{"formula": "SrLaY20Cu2Pd2", "sg": "Pm, No. 6", "xc": "ML-DFT-r2SCAN", "reflectance trough wavelength [nm]": 556}
{"formula": "Y2Ti3Si3Ge2", "sg": "Imma", "xc": "ML-DFT-r2SCAN", "reflectance trough wavelength [nm]": 496}
{"formula": "TiNiZn", "sg": "P-62m, No. 189", "xc": "ML-DFT-r2SCAN", "reflectance trough wavelength [nm]": 566}
{"formula": "MgPt3B2", "sg": "P6222", "xc": "ML-DFT-r2SCAN", "reflectance trough wavelength [nm]": 493}
{"formula": "Sr2HfCu9As4P4", "sg": "P-31m, No. 162", "xc": "ML-DFT-r2SCAN", "reflectance trough wavelength [nm]": 552}
{"formula": "Zr2Pd4AuP3", "sg": "P-4m2, No. 115", "xc": "ML-DFT-r2SCAN", "reflectance trough wavelength [nm]": 562}
{"formula": "La3LuCo6Ni2Mo3", "sg": "R-3m, No. 166", "xc": "ML-r2SCAN+rVV10", "reflectance trough wavelength [nm]": 520}
{"formula": "CdAg3Rh4O12", "sg": "Im-3", "xc": "ML-DFT-r2SCAN", "reflectance trough wavelength [nm]": 533}
{"formula": "HfPtRhZn", "sg": "P-3m1, No. 164", "xc": "ML-DFT-r2SCAN", "reflectance trough wavelength [nm]": 501}
{"formula": "Ba2FeAl4Ge3", "sg": "P-4m2, No. 115", "xc": "ML-DFT-r2SCAN", "reflectance trough wavelength [nm]": 561}
{"formula": "YSr2Ga", "sg": "Cmcm, No. 63", "xc": "ML-DFT-r2SCAN", "reflectance trough wavelength [nm]": 488}
{"formula": "Co2Sc3C2N3", "sg": "I4/mmm, No. 139", "xc": "ML-DFT-r2SCAN", "reflectance trough wavelength [nm]": 657}
{"formula": "Au2InGaSe4", "sg": "I-4, No. 82", "xc": "ML-r2SCAN+rVV10", "reflectance trough wavelength [nm]": 504}
{"formula": "rhombohedral La2Co7", "xc": "ML-DFT-r2SCAN", "reflectance trough wavelength [nm]": 523}
{"formula": "SrPa2P", "sg": "R-3m, No. 166", "xc": "ML-r2SCAN+rVV10", "reflectance trough wavelength [nm]": 481}
{"formula": "NaNb3Cr3In6Au", "sg": "P4/mmm, No. 123", "xc": "ML-DFT-r2SCAN", "reflectance trough wavelength [nm]": 516}
{"formula": "Co5AgSb3", "sg": "P6_3/mcm, No. 193", "xc": "ML-DFT-r2SCAN", "reflectance trough wavelength [nm]": 442}
{"formula": "BaTi3N4", "sg": "P4/nmm, No. 129", "xc": "ML-DFT-r2SCAN", "reflectance trough wavelength [nm]": 517}
{"formula": "Mg8Sc3Ti2Ni", "sg": "I4/mmm, No. 139", "xc": "ML-DFT-r2SCAN", "reflectance trough wavelength [nm]": 487}
{"formula": "SrSbAgHf", "sg": "F-43m", "xc": "ML-DFT-r2SCAN", "reflectance trough wavelength [nm]": 575}
{"formula": "YRu2Ge2B", "sg": "P21/m", "xc": "ML-DFT-r2SCAN", "reflectance trough wavelength [nm]": 581}
{"formula": "CoAlGe", "sg": "F-43m, No. 216", "xc": "ML-DFT-r2SCAN", "reflectance trough wavelength [nm]": 473}
{"formula": "RbCo2Cu4As3", "sg": "I4/mmm, No. 139", "xc": "ML-DFT-r2SCAN", "reflectance trough wavelength [nm]": 446}
{"formula": "Mg3Fe12Ru", "sg": "P4/mmm, No. 123", "xc": "ML-DFT-r2SCAN", "reflectance trough wavelength [nm]": 435}